Surrogate-model predictions

We ran estimated r²SCAN+rVV10 on Sm<sub>2</sub>O<sub>2</sub>S (01-11) on CaGeN<sub>2</sub> (001) and found that its work of interfacial separation is 1.56 J m⁻².
We ran estimated r²SCAN+rVV10 on Al (110) on Sc<sub>5</sub>Ge<sub>3</sub> (10-10) and found that its work of interfacial separation is 2.44 J m⁻².
We ran estimated r²SCAN+rVV10 on ThNi<sub>2</sub> (10-11) on ZrAl<sub>3</sub> (001) and found that its work of interfacial separation is 3.34 J m⁻².
We ran estimated r²SCAN+rVV10 on Er (10-11) on Cr<sub>3</sub>C<sub>2</sub> (100) and found that its work of interfacial separation is 3.81 J m⁻².
When Zr<sub>5</sub>Te<sub>4</sub> (110) on Ir<sub>2</sub>Si (100) is calculated with estimated r²SCAN+rVV10, the work of interfacial separation is 2.77 J m⁻².
We ran estimated r²SCAN+rVV10 on hexagonal CdSe (10-10) on BiPO<sub>4</sub> (10-10) and found that its work of interfacial separation is 0.39 J m⁻².
When CrSBr (001) on TeO<sub>2</sub> (101) is calculated with estimated r²SCAN+rVV10, the work of interfacial separation is 0.2 J m⁻².
We ran estimated r²SCAN+rVV10 on GaAs (110) on SrTiN<sub>2</sub> (001) and found that its work of interfacial separation is 0.71 J m⁻².
When P63/mmc Co(10-11) on P4/mmm MnIr(101) is calculated with estimated r²SCAN+rVV10, the work of interfacial separation is 4.67 J m⁻².
When Ni<sub>3</sub>Ge (111) on Ni<sub>3</sub>P (110) is calculated with estimated r²SCAN+rVV10, the work of interfacial separation is 3.18 J m⁻².
When V<sub>2</sub>B<sub>3</sub> (010) on Ti<sub>2</sub>AlN (0001) is calculated with estimated r²SCAN+rVV10, the work of interfacial separation is 4.67 J m⁻².
We ran estimated r²SCAN+rVV10 on Fd-3m Si(111) on P21/c HfO2(10-1) and found that its work of interfacial separation is 1.78 J m⁻².
We ran estimated r²SCAN+rVV10 on NdPt<sub>2</sub> (100) on Mo<sub>3</sub>Ge (100) and found that its work of interfacial separation is 3.61 J m⁻².
When Ta<sub>4</sub>N<sub>5</sub> (100) on PdSi (111) is calculated with estimated r²SCAN+rVV10, the work of interfacial separation is 2.28 J m⁻².
When Hf<sub>5</sub>Si<sub>3</sub> (10-10) on Ta<sub>4</sub>AlC<sub>3</sub> (0001) is calculated with estimated r²SCAN+rVV10, the work of interfacial separation is 4.61 J m⁻².
When monoclinic MoO<sub>2</sub> (010) on LiBr (110) is calculated with estimated r²SCAN+rVV10 (remark: this method failed a lab check: work of separation), the work of interfacial separation is 0.58 J m⁻².
When Nb<sub>3</sub>Pt (110) on Mo (110) is calculated with estimated r²SCAN+rVV10, the work of interfacial separation is 4.82 J m⁻².
We ran estimated r²SCAN+rVV10 on Au(111) on Ti-ended Ti2AlC(0001) (211 MAX structure) (remark: this method has passed no lab check, and failed one on pairs that react) and found that its work of separation (WoS) is 4.29 J m⁻².
We ran estimated r²SCAN+rVV10 on 1T'-MoTe<sub>2</sub> (001) on YB<sub>4</sub> (100) and found that its work of interfacial separation is 0.87 J m⁻².
When the KBr (001)–CuAu (101) interface is calculated with estimated r²SCAN+rVV10 (remark: this method failed a lab check: a work of adhesion's change between two substrates), the work of separation (WoS) is 0.48 J m⁻².
We ran estimated r²SCAN+rVV10 on I41/amd Mo2N(100) on P63/mmc Co(0001) and found that its work of interfacial separation is 3.82 J m⁻².
We ran estimated r²SCAN+rVV10 on MoB (001) on CuBr (110) (remark: this method failed a lab check: work of separation) and found that its work of interfacial separation is 1.44 J m⁻².
When the Pb-ended PbTiO<sub>3</sub> (100)–RuAl (110) interface is calculated with estimated r²SCAN+rVV10 (remark: this method failed a lab check: a work of adhesion's change between two substrates), the work of separation (WoS) is 1.23 J m⁻².
When V<sub>2</sub>AlC (0001) on SiO<sub>2</sub> (001) [P4<sub>1</sub>2<sub>1</sub>2] is calculated with estimated r²SCAN+rVV10 (remark: this method failed a lab check: work of separation), the work of interfacial separation is 2.87 J m⁻².